Predictions of a model fitted to DFT (not calculations)

Task: estimate the ML-hybrid DFT (HSE06) result for the Sr₂PrPO₆(13-2) surface [#1] (from the bulk band edges) (remark: 4f levels left out).
Answer: VBM depth below vacuum 6.17 eV